Crystal  Theory  Work of adhesion W<sub>adh</sub> for rigid separation [J/m2]
single-layer SnS<sub>2</sub> on a CoSi<sub>2</sub>(110) electrode  ML-r2SCAN+rVV10  4.1
single-layer GeS on a TiSe<sub>2</sub> electrode  ML-r2SCAN+rVV10  0.3
single-layer HfSe<sub>2</sub> on an Al(111) electrode  ML-r2SCAN+rVV10  0.5
single-layer ZrS<sub>3</sub> on a Sn(101) electrode  ML-r2SCAN+rVV10  0.3
single-layer PdSe<sub>2</sub> on an In(001) electrode  ML-r2SCAN+rVV10  0.7
single-layer WSe<sub>2</sub> on a Sc(0001) electrode  ML-r2SCAN+rVV10  1.8
monolayer GaS on Nb(110)  ML-r2SCAN+rVV10  4.6
single-layer BiOBr on a TiTe<sub>2</sub> electrode  ML-r2SCAN+rVV10  0.2